ML-r²SCAN gives LiLuGeO4 (Pnma) a highest phonon frequency ω_max of 876 cm⁻¹. ML-r²SCAN+rVV10 gives TlSbS2 (thallium antimony sulfide) (Cmm2) a highest phonon frequency ω_max of 333 cm⁻¹. ML-r²SCAN+U predicts that TbFe3(BO3)4 (terbium iron borate) (P3_121) has a highest phonon frequency ω_max of 1416 cm⁻¹. ML-r²SCAN gives BaC2O2I2 (R-3c) a highest phonon frequency ω_max of 1796 cm⁻¹. ML-r²SCAN predicts that PbHfO4 (lead hafnium oxide) (Pbcm) has a highest phonon frequency ω_max of 731 cm⁻¹. ML-r²SCAN gives Zn2AlCr3S8 (zinc aluminum chromium sulfide) (R-3m) a highest phonon frequency ω_max of 423 cm⁻¹. ML-r²SCAN predicts that RhSi64 (rhodium silicide) (P-43m) has a highest phonon frequency ω_max of 518 cm⁻¹. ML-r²SCAN predicts that Cs4K4Cr2B2O13 (P-1) has a highest phonon frequency ω_max of 1232 cm⁻¹. ML-r²SCAN predicts that AlTl14AuO24 (aluminum thallium gold oxide) (C2/c) has a highest phonon frequency ω_max of 657 cm⁻¹. ML-r²SCAN+U predicts that KMnF4·H2O (C2/c) has a highest phonon frequency ω_max of 3672 cm⁻¹. ML-r²SCAN gives RbClTcO4 (P2_1/c) a highest phonon frequency ω_max of 978 cm⁻¹. ML-r²SCAN predicts that LaCo4Nb8 (I4/mmm) has a highest phonon frequency ω_max of 268 cm⁻¹. ML-r²SCAN+U+rVV10 predicts that FeF3 (iron(III) fluoride) (P6_3/mmc) has a highest phonon frequency ω_max of 668 cm⁻¹. ML-r²SCAN+U predicts that Bi2Ni2O5 (bismuth nickel oxide) (P2_12_12) has a highest phonon frequency ω_max of 642 cm⁻¹. ML-r²SCAN predicts that PrZn7PdI3O25 (P3) has a highest phonon frequency ω_max of 816 cm⁻¹. ML-r²SCAN+U predicts that Ba2Mg14VIn6Co2O28 (R-3) has a highest phonon frequency ω_max of 679 cm⁻¹. ML-r²SCAN gives SrRuNbO6 (strontium ruthenium niobium oxide) (P-1) a highest phonon frequency ω_max of 794 cm⁻¹. ML-r²SCAN+rVV10 gives Ca5As4 (calcium arsenide) (Cmce) a highest phonon frequency ω_max of 270 cm⁻¹. ML-r²SCAN gives LaMg2ScO5 (lanthanum magnesium scandium oxide) (Cmcm) a highest phonon frequency ω_max of 725 cm⁻¹. ML-r²SCAN gives Ca3Cd3SO7 (Pnma) a highest phonon frequency ω_max of 831 cm⁻¹. ML-r²SCAN+rVV10 gives SrCaHg2Te4 (strontium calcium mercury telluride) (P-4m2) a highest phonon frequency ω_max of 209 cm⁻¹. ML-r²SCAN predicts that KCuPdF7 (Cmcm) has a highest phonon frequency ω_max of 664 cm⁻¹. ML-r²SCAN gives ScAlWO6 (scandium aluminum tungsten oxide) (P-31c) a highest phonon frequency ω_max of 849 cm⁻¹. ML-r²SCAN+rVV10 predicts that Rb2SiSe3 (R-3c) has a highest phonon frequency ω_max of 484 cm⁻¹.